Wherever a method is named below, the value is a machine-learned estimate of what it would give, not a calculation or measurement. Some random noise has been added.

Checked the estimated HSE06 binding energy (positive if they attract) (between neutral defects) for a pair made of a Zn interstitial defect and a H-for-As substitution (Zn_i–H_As) in cubic boron arsenide (F-43m) and got 4.7 eV.
Estimated r²SCAN relaxed work of adhesion for Al(111) on HfC(110) (rock salt structure) with a sheet density of 9.9e14 Zr atoms per cm² trapped beneath the film (remark: not checked against measurements): 3.3 J m-2.
If estimated HSE06 is used for a defect pair of Ga on the Si site and the Cl interstitial in orthorhombic Si2N2O (Cmc21, #36), the resulting binding energy (positive if they attract) (between neutral defects) is 1.8 eV.
We consider a complex of barium at a substitutional site and niobium at a substitutional site in diamond cubic silicon (Fd$\bar{3}$m), for which the estimated HSE06 binding energy (positive if they attract) (between neutral defects) is 3.43 eV.
The table lists the estimated HSE06 incremental binding energy (separate cluster and interstitial minus the combined complex, all neutral) for an extra C atom between lattice sites held at a cluster of four Sn substituted next to a vacancy in diamond-cubic Ge (Fd-3m) as 4.3 eV.
The estimated HSE06 value of the association energy (neutral pair from neutral constituents, positive = bound) for a S interstitial adjacent to a C interstitial in zinc-blende Si₀.₅Ge₀.₅ (ordered mixed crystal) is about 1.8 eV.
Within the estimated HSE06 approximation, the incremental interstitial binding energy for an extra Cr atom between lattice sites attached to a monovacancy with two Al substituted in its first shell in germanium (Ge) (remark: all defects neutral) takes the value 2.5 eV.
For the complex binding energy (neutral pair from neutral constituents, isolated defects minus complex) for O_{i}–Nb_{Ge} in diamond-cubic Ge (Fd-3m, no. 227), the estimated HSE06 value is about 1.9 eV.
At the estimated HSE06 level, the Eb (neutral pair from neutral constituents, > 0 is attractive) for a vacancy on the O sublattice neighboring interstitial Li in zircon-type ZrSiO4 is 1.64 eV.
For an interstitial vanadium atom attached to a vacancy with two S on neighbouring lattice sites in diamond cubic Si (Fd3̄m), the estimated HSE06 trap binding energy (last interstitial only, all species neutral, positive if trapped) is 1.7 eV.
If estimated r²SCAN is used for the K(110)/LaB6(111) (calcium hexaboride structure) interface after the addition of 9.4 H atoms per square nanometre (remark: not checked against measurements), the resulting relaxed work of separation (cost per unit area of detaching the film, with the impurity on the more favourable face) is 0.8 J m-2.
Using estimated HSE06, we find that the binding energy for neutral defects (positive if bound) for a Ru–N defect pair (Ru_i–N_Ge) in zinc-blende SiGe (atomically ordered alloy) is about 2.1 eV.
In estimated HSE06, the stepwise interstitial binding energy associated with the defect in diamond-cubic Ge (Fd-3m) made by adding interstitial Ti to a dopant-vacancy complex of composition Bi2V (remark: all defects neutral) is 2.1 eV.
With estimated HSE06, the total association energy (energy released when the vacancy and all dopants come together, all species neutral) for the NAl2V complex in diamond cubic silicon is 4.65 eV.
